{"formula": "Ca2MgCoSi4O12", "sg": "#5", "xc": "ML-r2SCAN+U", "remark": "without LO-TO splitting", "top zone-centre optical mode [cm^-1]": 1045}
{"formula": "BaMg2(PO4)2", "sg": "P21/c", "xc": "ML-r²SCAN", "remark": "without LO-TO splitting", "top zone-centre optical mode [cm^-1]": 1157}
{"formula": "YBiO3", "sg": "#140", "xc": "ML-r²SCAN", "remark": "without LO-TO splitting", "top zone-centre optical mode [cm^-1]": 602}
{"formula": "YCdInTe2Se2", "sg": "#160", "xc": "ML-r2SCAN+rVV10", "remark": "without LO-TO splitting", "top zone-centre optical mode [cm^-1]": 218}
{"formula": "HfC", "sg": "Fm-3m", "xc": "ML-r²SCAN", "remark": "without LO-TO splitting", "top zone-centre optical mode [cm^-1]": 384}
{"formula": "Ag3AsS4", "sg": "I-42m", "xc": "ML-r²SCAN", "remark": "without LO-TO splitting", "top zone-centre optical mode [cm^-1]": 363}
{"formula": "Be2GeSiN4", "sg": "#82", "xc": "ML-r²SCAN", "remark": "without LO-TO splitting", "top zone-centre optical mode [cm^-1]": 890}
{"formula": "RuLa2MnO8", "sg": "#65", "xc": "ML-r²SCAN", "remark": "without LO-TO splitting", "top zone-centre optical mode [cm^-1]": 753}
{"formula": "RbTmS2", "sg": "#166", "xc": "ML-r2SCANh", "remark": "without LO-TO splitting", "top zone-centre optical mode [cm^-1]": 286}
{"formula": "MnZnCd2Se2S2", "sg": "P1", "xc": "ML-r2SCAN+rVV10", "remark": "without LO-TO splitting", "top zone-centre optical mode [cm^-1]": 298}
{"formula": "LaHo2SbP2", "sg": "#186", "xc": "ML-r2SCAN+rVV10", "remark": "without LO-TO splitting", "top zone-centre optical mode [cm^-1]": 296}
{"formula": "Sr3MoWO8", "sg": "#225", "xc": "ML-r2SCANh", "remark": "without LO-TO splitting", "top zone-centre optical mode [cm^-1]": 842}
{"formula": "Bi3AlO6", "sg": "#2", "xc": "ML-HSE", "remark": "without LO-TO splitting", "top zone-centre optical mode [cm^-1]": 757}
{"formula": "SrZnMnF6", "sg": "P312", "xc": "ML-r2SCAN+U", "remark": "without LO-TO splitting", "top zone-centre optical mode [cm^-1]": 434}
{"formula": "Ir3PtSi4", "sg": "#11", "xc": "ML-r²SCAN", "remark": "without LO-TO splitting", "top zone-centre optical mode [cm^-1]": 462}
{"formula": "Co8Cu14NiSn7Te34", "sg": "#1", "xc": "ML-r2SCAN+rVV10", "remark": "without LO-TO splitting", "top zone-centre optical mode [cm^-1]": 239}
{"formula": "ordered Cs0.4Na0.6I", "sg": "#156", "xc": "ML-r2SCAN+rVV10", "remark": "without LO-TO splitting", "top zone-centre optical mode [cm^-1]": 167}
{"formula": "CsNa2Cl3·2H2O", "sg": "#15", "xc": "ML-r²SCAN", "remark": "without LO-TO splitting", "top zone-centre optical mode [cm^-1]": 3633}
{"formula": "Sr2OsN4", "sg": "P21/m", "xc": "ML-GGA-PBEsol", "remark": "without LO-TO splitting", "top zone-centre optical mode [cm^-1]": 1065}
{"formula": "YAlSe3", "sg": "P21/c", "xc": "ML-r2SCAN+rVV10", "remark": "without LO-TO splitting", "top zone-centre optical mode [cm^-1]": 418}
{"formula": "LaLu3Hf4O12", "sg": "Im-3", "xc": "ML-r²SCAN", "remark": "without LO-TO splitting", "top zone-centre optical mode [cm^-1]": 668}
{"formula": "Cs7SbTe2", "sg": "#36", "xc": "ML-r2SCAN+rVV10", "remark": "without LO-TO splitting", "top zone-centre optical mode [cm^-1]": 124}
{"formula": "Fe2P2O7", "sg": "#2", "xc": "ML-PBEsol+U", "remark": "without LO-TO splitting", "top zone-centre optical mode [cm^-1]": 1129}
{"formula": "NaYZr2O6", "sg": "#162", "xc": "ML-r2SCAN0", "remark": "without LO-TO splitting", "top zone-centre optical mode [cm^-1]": 695}